- AgFeHP3O10 (space group C2/c): ML-r2SCAN+U shear modulus μ 34.5 GPa
- Ra2V2O7 (space group C2/m), (010) surface, from the bulk band edges: ML-r2SCAN meta-GGA ionization energy 5.13 eV
- Co(0001)/Ti-terminated Ti5Si3(10−11) interface: ML-r2SCAN+rVV10 (remark: this method failed a lab check) ideal work of separation 3.94 J/m2
- sodium indate (NaInO2) (space group Pnnm): ML-GGA-PBEsol predicted band gap 1.81 eV